ML estimates for real and hypothetical materials (not calculations):

When In0.25Ga0.75As0.6875Sb0.3125/In0.125Al0.3125Ga0.5625As, pseudomorphic on In0.1875Al0.8125P(001) is calculated with ML-HSE06 + SOC (remark: this method failed a lab check), the electron barrier from the first layer into the second is 0.3 eV. When an Os contact on diamond (111) is calculated with ML-r2SCAN, the interface energy is 4.3 J/m². When P63/mmc CuAlO2(10-10) on Pn-3m Cu2O(111) is calculated with ML-r²SCAN+rVV10 with HSE06 band edges, the valence offset (film less substrate) is -0.7 eV. We ran ML-HSE06 + SOC on InAs/Al0.125In0.875P, pseudomorphic on In0.5Al0.5As(001) (remark: this method failed a lab check) and found that its hole barrier from the first layer into the second is 0.6 eV.